These calculated values have been blurred a little, so none is exact.

Question: For a substitutional Ba impurity at the Zr site in baddeleyite (zirconium oxide), what is the metastable transition level ε(-1/-2) measured from the VBM in approximate r²SCAN? Answer: 1.0 eV.
The approximate HSE06 number for the metastable transition level ε(+1/0) measured from the VBM of the Ca–La complex (Ca<sub>Zr</sub>–La<sub>Zr</sub>) in monoclinic zirconium oxide (remark: the host may rearrange around Ca_Zr–La_Zr(0)) is 0.60 eV.
Estimated metastable transition level ε(0/-1) measured from the VBM for the F–Y complex (F<sub>O</sub>–Y<sub>Hf</sub>) in monoclinic ordered Hf<sub>0.5</sub>Zr<sub>0.5</sub>O<sub>2</sub> (Pc, monoclinic, an ordered alloy) (approximate r²SCAN): about 4.69 eV.
Within the approximate HSE06 approximation, the metastable transition level ε(-2/-3) measured from the VBM for a vacancy of Ga next to interstitial F in wurtzite GaN (P63mc) (remark: v_Ga–F_i can rearrange into a lower defect) takes the value about 2.46 eV.
Here the metastable transition level ε(+2/+1) measured from the VBM for the Zn–vacancy complex (Zn<sub>Ga</sub>–V<sub>Sb</sub>) in zinc-blende gallium antimonide is given by approximate HSE06 as about 0.43 eV.
The table lists the approximate HSE06 metastable transition level ε(+1/0) measured from the VBM for Zr on Sc's site next to Zr on Sc's site in cubic Sc2O3 (Ia-3) as about 5.18 eV.
With the approximate HSE06 functional, the metastable transition level ε(+1/0) measured from the VBM for the O–Se complex (O<sub>As</sub>–Se<sub>As</sub>) in zinc-blende gallium(III) arsenide (F-43m, cubic) (remark: the host may rearrange around O_As–Se_As(0)) works out to about -0.57 eV.
For reference, the approximate HSE06 metastable transition level ε(+2/+1) measured from the VBM for the Cl–Si complex (Cl<sub>O</sub>–Si<sub>Al</sub>) in α-aluminium oxide (R-3c, rhombohedral) is 6.16 eV.
In the approximate HSE06 description of Ge on La's site next to Ge on La's site in hexagonal La2O3 (P-3m1) (remark: some electrons of Ge_La–Ge_La(-4) may be the host's own; Ge_La–Ge_La(-4) may not be converged; the host may rearrange around Ge_La–Ge_La(-4)), the metastable transition level ε(-3/-4) measured from the VBM is 4.2 eV.
With exchange and correlation described by approximate r²SCAN, the metastable transition level ε(-3/-4) measured from the VBM for the Al–P complex (Al<sub>Si</sub>–P<sub>Si</sub>) in hafnon (hafnium orthosilicate) (remark: Al_Si–P_Si(-4) has rearranged away from the named sites; some electrons of Al_Si–P_Si(-4) may be the host's own) is about 5.3 eV.
For the metastable transition level ε(+2/+1) measured from the VBM for the Cl–H complex (Cl<sub>O</sub>–H<sub>i</sub>) in monoclinic zirconium oxide, the approximate r²SCAN value is 3.8 eV.
